Estimated by a model fitted to DFT

ML-HSE06 gives Sb occupying one Ca site directly beside the Ni_i defect in CaF2 in Fm-3m a reaction energy gain for Sb_Ca(-3) + Ni_i(0) → Sb_Ca–Ni_i(-3) of 1.44 eV.

ML-estimated HSE06 predicts that Mg replacing a Sn atom paired with Mg on the Sn site in cassiterite (SnO2) has a defect-pair binding energy for Mg_Sn(0) + Mg_Sn(0) → Mg_Sn–Mg_Sn(0) of 1.73 eV.

ML-predicted r2SCAN predicts that Br migration by the vacancy mechanism in HfO2 in Pca21 (polar orthorhombic, on O's site, paired with a vacancy of O, charge +1) has a diffusion barrier of 2.92 eV.

estimated r2SCAN gives migration of interstitial Sb in Si3N4 in P63/m (β-phase, charge -1) an energy barrier for diffusion (excluding formation) of 0.3 eV.

estimated HSE06 gives mobile interstitial Sb [0] in HfSiO4 in I41/amd (zircon-type) a migration barrier of 0.5 eV.

ML-HSE06 gives the nearest-neighbour configuration of interstitial Mn and Ta substituting for W in 2H-WSe2 in P63/mmc a defect-pair binding energy for Ta_W(-1) + Mn_i(+3) → Ta_W–Mn_i(+2) of 1.34 eV.

surrogate HSE06 gives interstitial Mn beside C substituting for Al in α-Al2O3 (remark: shallow levels aren't counted) a transition level above valence band (-3/-4) of 7.29 eV.

estimated HSE06 predicts that substitutional O on the Si site directly beside an extra Cu atom between lattice sites in α-quartz SiO2 (remark: shallow levels aren't counted) has a location of ε(-1/-2) above the valence band edge of 7.36 eV.

ML-predicted DFT-HSE06 predicts that vanadium interstitial migration in 3C-silicon carbide (triply positive) has a migration barrier of 2.71 eV.

estimated HSE06 gives the Hf_Ga-P_O pair in β-Ga2O3 a complex binding energy with E_F at mid-gap of -0.65 eV.

ML-estimated HSE06 predicts that Na on the Ga site paired with Na at a Ga site in zinc-blende GaAs has a binding energy associated with Na_Ga(-1) + Na_Ga(-1) → Na_Ga–Na_Ga(-2) of 0.25 eV.

ML-HSE06 predicts that Ag on Si's site next to P on N's site in orthorhombic Si2N2O (remark: shallow levels aren't counted) has a +1/0 ionization level above the VBM of 1.79 eV.